Estimated by a model fitted to DFT

* monoclinic HfO2 [P21/c], N_i interstitial beside selenium replacing an oxygen atom: ML-HSE06 (remark: shallow levels aren't counted) transition level above valence band (+4/+3) 1.14 eV
* bixbyite In2O3 [Ia-3], nearest-neighbor pair of a Zr_In substitution and As replacing an O atom: estimated HSE06 charge-neutral pair binding energy 1.11 eV
* CdTe [F-43m], C_Te with a neighbouring V_Te in charge state +2, zinc-blende: surrogate r2SCAN migration barrier 1.41 eV
* alpha-Al2O3 [R-3c], As substituting for O and Y on the Al sublattice on neighbouring sites: ML-estimated HSE06 binding energy (attraction positive) for As_O(+4) + Y_Al(0) → As_O–Y_Al(+4) 1.09 eV
* zinc-blende GaP [F-43m], 1NN complex of Ta at a site normally held by Ga with S at a site normally held by P: estimated HSE06 (remark: shallow levels aren't counted) transition level for +1/0 relative to the VBM 1.78 eV
* C [Fd-3m], interstitial Pt diffusion, diamond-cubic, charge +1: estimated r2SCAN long-range migration barrier 2.41 eV
* ZrO2, C_O + V_O complex [-2], tetragonal: surrogate HSE06 migration barrier 2.77 eV
* argutite (GeO2), Se on O's site next to Y on Ge's site: surrogate HSE06 binding energy (positive if they attract) (between neutral defects) 1.06 eV